ML estimates for real and hypothetical materials (not calculations)

We ran ML-r²SCAN on a pair of Ni_Th and Th_Ni antisite defects in hexagonal NiP2Th2 [P63/mmc, no. 194] (charge: 0) and found that its energy required to interchange two atoms on nearby lattice sites is 6.5 eV.
When a-Hf0.74Al0.14Zr0.12OxNy (N/(N+O) = 0.16) is calculated with ML-r²SCAN (remark: a learned potential made the glass), the static relative permittivity ε_r is 20.